# Neural-network predictions (not first-principles results)

1L ZrS3 contacted by WSi2(110) / ML-r2SCAN+rVV10 with HSE06 band edges (remark: this method failed a lab check) / electron Schottky barrier: 0.1 eV
monolayer Sb2Te3 on ZrSiSe / ML-r2SCAN+rVV10 with HSE06 band edges (remark: this method failed a lab check) / electron Schottky barrier: 0.3 eV
1L InSe contacted by CoSi2(110) / ML-r2SCAN+rVV10 with HSE06 band edges (remark: this method failed a lab check) / electron Schottky barrier: 0.5 eV
1L MoTe2 contacted by Ti(10-11) / ML-r2SCAN+rVV10 with HSE06 band edges (remark: this method failed a lab check) / electron Schottky barrier: 0.7 eV
1L BiOBr contacted by NiTe2 / ML-r2SCAN+rVV10 with HSE06 band edges (remark: this method failed a lab check) / electron Schottky barrier: -0.2 eV
1L SnS contacted by RuO2(110) / ML-r2SCAN+rVV10 with HSE06 band edges (remark: this method failed a lab check) / electron Schottky barrier: 1.2 eV
1L BiOI contacted by NiSi2(111) / ML-r2SCAN+rVV10 with HSE06 band edges (remark: this method failed a lab check) / electron Schottky barrier: -0.2 eV
1L PtTe2 contacted by Sc(0001) / ML-r2SCAN+rVV10 with HSE06 band edges (remark: this method failed a lab check) / electron Schottky barrier: 1.0 eV
1L MoS2 contacted by CoSi2(111) / ML-r2SCAN+rVV10 with HSE06 band edges (remark: this method failed a lab check) / electron Schottky barrier: 1.0 eV
1L GeS contacted by Sb(0001) / ML-r2SCAN+rVV10 with HSE06 band edges (remark: this method failed a lab check) / electron Schottky barrier: 1.2 eV
1L WSSe (Se side down) contacted by Cu(110) / ML-r2SCAN+rVV10 with HSE06 band edges (remark: this method failed a lab check) / electron Schottky barrier: 0.8 eV
monolayer phosphorene on Sc(0001) / ML-r2SCAN+rVV10 with HSE06 band edges (remark: this method failed a lab check) / electron Schottky barrier: 0.8 eV
monolayer GaTe on Hf(0001) / ML-r2SCAN+rVV10 with HSE06 band edges (remark: this method failed a lab check) / electron Schottky barrier: 0.7 eV
1L BiOBr contacted by VS2 / ML-r2SCAN+rVV10 with HSE06 band edges (remark: this method failed a lab check) / electron Schottky barrier: 0.8 eV
1L ZrSe2 contacted by ZrN(100) / ML-r2SCAN+rVV10 with HSE06 band edges (remark: this method failed a lab check) / electron Schottky barrier: 0.2 eV
1L Bi2Te3 contacted by As(0001) / ML-r2SCAN+rVV10 with HSE06 band edges (remark: this method failed a lab check) / electron Schottky barrier: -0.6 eV